At the ML-r²SCAN+rVV10 with HSE06 band edges level, a zinc(0001) coating on strontium fluoride (111) shows an electron barrier of 3.39 eV.